{"compound": "Ga6Zn4Ca5P10", "space_group": "R-3c", "system": "temp. 300 K", "method": "ML-DFT-r2SCAN", "lattice thermal conductivity κ_pure of isotopically pure material [W m-1 K-1]": 3.9}
{"compound": "Zn4CdS5", "space_group": "R3m", "system": "temperature: 300", "method": "ML-DFT-r2SCAN", "isotopically pure average lattice thermal conductivity at 300 K (r2SCAN, BTE) [W m-1 K-1]": 12.5}
{"compound": "WAlBaNaO6", "space_group": "P1", "system": "temp. 300 K", "method": "ML-DFT-r2SCAN", "lattice thermal conductivity κ_pure of isotopically pure material [W m-1 K-1]": 2.89}
{"compound": "BiMg2O6As", "space_group": "Pnma", "system": "temp. 300 K", "method": "ML-DFT-r2SCAN", "lattice thermal conductivity κ_pure of isotopically pure material [W m-1 K-1]": 3.4}
{"compound": "Ag2CdGeS4", "space_group": "Pmn21", "method": "ML-r²SCAN+rVV10", "isotopically pure average lattice thermal conductivity at 300 K (r2SCAN, BTE) [W m-1 K-1]": 0.68}
{"compound": "VKCl3", "space_group": "P63/mmc", "system": "temp. 300 K", "method": "ML-r²SCAN+U+rVV10", "lattice thermal conductivity κ_pure of isotopically pure material [W m-1 K-1]": 1.11}
{"compound": "FSbSe", "space_group": "Pnma", "system": "temperature: 300", "method": "ML-DFT-r2SCAN", "isotopically pure average lattice thermal conductivity at 300 K (r2SCAN, BTE) [W m-1 K-1]": 1.54}
{"compound": "BaY4Hf2MgO12", "space_group": "I-43m", "system": "at 300 K", "method": "ML-DFT-r2SCAN", "lattice thermal conductivity κ_pure of isotopically pure material [W m-1 K-1]": 2.87}